Estimated by a model fitted to DFT

[surrogate r²SCAN+rVV10] V3Ge (111) deposited on NiTe2 (0001): work per unit area to separate the interface into two free surfaces = 2.95 J/m2